Neural-network predictions:

YMg2Al9 [P4/mmm]; ML-r2SCAN meta-GGA; interband contribution to ε_2 at 1.5 eV 47.0
SrLaZn2 [Fm-3m]; ML-r2SCAN meta-GGA; interband contribution to ε_2 at 1.5 eV 18.2